Machine-learning estimates, not calculations

Q: What does estimated r2SCAN+rVV10 give for Mo<sub>5</sub>Si<sub>3</sub>(110) [I4/mcm] with a Cu(111) [Fm-3m] overlayer?
A: The ideal work of separation is 3.5 J m-2.

Q: What does estimated r2SCAN+rVV10 give for NbN(10-10) [P-6m2] with a Ru(0001) [P6<sub>3</sub>/mmc] overlayer?
A: The ideal work of separation is 2.92 J m-2.